Surrogate-model predictions

## tetragonal SrTiO3 in I4/mcm, Br on O's site next to Na on Ti's site
ML-HSE06 results
complex binding energy (positive if bound) for neutral defects: 3.66 eV

## InGaZnO4 in P2/m, Te on O's site next to interstitial K, an ordered alloy
surrogate HSE06 results
complex binding energy (positive if bound) for neutral defects: 0.21 eV

## monoclinic zirconium oxide, substitutional aluminum impurity at the zirconium site neighboring a substitutional tungsten impurity at the zirconium site
ML-HSE06 results
complex binding energy (positive if bound) for Fermi level at the host's own trapped hole's level: 0 eV

## alpha-Al2O3 in R-3c, Te on O's site next to Ti on Al's site
surrogate HSE06 results
complex binding energy (positive if bound) for Te_O^{0} + Ti_Al^{1+} -> (Te_O–Ti_Al)^{1+}: 0.73 eV

## diamond cubic elemental silicon in Fd-3m, silver on a lattice site neighboring phosphorus on a lattice site
ML-predicted HSE06 results
complex binding energy (positive if bound) for Ag_Si^{0} + P_Si^{1+} -> (Ag_Si–P_Si)^{1+}: 0.68 eV

## wurtzite gallium(III) nitride, substitutional niobium impurity at the gallium site neighboring a gallium vacancy
ML-estimated HSE06 results
complex binding energy (positive if bound) for Nb_Ga^{2+} + V_Ga^{0} -> (Nb_Ga–V_Ga)^{2+}: 0.88 eV

## sinoite (disilicon dinitride oxide), substitutional sodium impurity at the silicon site neighboring a substitutional sulfur impurity at the oxygen site
ML-predicted HSE06 results
complex binding energy (positive if bound) for Na_Si^{1+} + S_O^{0} -> (Na_Si–S_O)^{1+}: 4.01 eV

## cubic yttrium(III) oxide in Ia-3, substitutional magnesium impurity at the yttrium site neighboring an yttrium vacancy
ML-HSE06 results
complex binding energy (positive if bound) for neutral defects: 1.27 eV

## wurtzite zinc(II) oxide in P6_3mc, interstitial iron (Fe_i) diffusion, singly positive
ML-r²SCAN results
migration barrier: 0.51 eV

## CuAu-I ordered InGaAs2 in P-4m2, substitutional scandium impurity at the indium site neighboring an indium vacancy, ordered mixed crystal
surrogate HSE06 results
remark: shallow levels aren't counted
E(1-/2-) - E_VBM: 0.46 eV

## rhombohedral perovskite lanthanum aluminum oxide, substitutional boron impurity at the lanthanum site neighboring a substitutional tantalum impurity at the lanthanum site
ML-predicted HSE06 results
complex binding energy (positive if bound) for EF at the VBM: 0.12 eV

## o-hafnium dioxide in Pca2_1, substitutional niobium impurity at the hafnium site neighboring a substitutional tellurium impurity at the oxygen site
surrogate HSE06 results
complex binding energy (positive if bound) for Nb_Hf^{1-} + Te_O^{2-} -> (Nb_Hf–Te_O)^{3-}: 1.32 eV

## 3C-carborundum in F-43m, silicon-vacancy-assisted migration of silicon-site iron, singly positive
ML-predicted r²SCAN results
migration barrier: 5.29 eV

## magnesia in Fm-3m, substitutional tin impurity at the magnesium site neighboring a substitutional zinc impurity at the magnesium site
ML-predicted HSE06 results
complex binding energy (positive if bound) for neutral defects: 0.26 eV

## hafnium zirconate in Pc, substitutional indium impurity at the zirconium site neighboring a substitutional nitrogen impurity at the oxygen site, ordered mixed crystal
estimated HSE06 results
remark: shallow levels aren't counted
E(0/2-) - E_VBM: 2.17 eV

## carbon in Fd-3m, aluminum on a lattice site neighboring palladium on a lattice site
surrogate HSE06 results
complex binding energy (positive if bound) for neutral defects: 3.03 eV